Estimates, from a fitted model

# ML-estimated thermal conductivity [W/(m K)]
Cu$_{3}$NbS$_{3.93}$Se$_{0.07}$, 3.8
Rb3AgBi2Te5, 0.47
As$_{2}$Tl$_{4}$Se$_{11}$, 0.56
O$_{3}$Fe$_{4}$Bi$_{4}$, 4.7
Ca1.008Mg0.984Fe0.005Mn0.0029Zr0.0001C2O6, 5.7
Ca$_{2}$SbN$_{3}$, 6.6
lanthanum gallium garnet (La$_{3}$Ga$_{5}$O$_{12}$), 4.6
HoAgSe$_{2}$, 0.9